Estimates, from a fitted model

For each compound: ML-estimated dielectric constant; ML-estimated energy gap [eV]; ML-estimated total thermal conductivity [W/(m K)]
Na₂O₇P₄: 5.7 5.47 2.78
NNbS₂Sr: 39.3 1.27 2.03
K₂NbIn₀.₉₆Gd₀.₀₄Ce₀.₀₃₆O₆.₀₅: 22.9 3.53 2.81
La₂MgGe₀.₃Si₀.₇O₆ (space group P2₁/c): 20.3 5.59 3.99
GdKO₂: 12.6 5.28 4.79
Na₁.₀₀₂Al₁.₀₂₄Si₁.₇₈₁₁Ge₀.₁₉₇₉O₆: 8.4 7.56 4.85
Zn₅P₂Pb₃O₁₆: 13.6 2.96 2.30
TiTa₄GdTb₉O₂₇: 22.3 3.91 1.51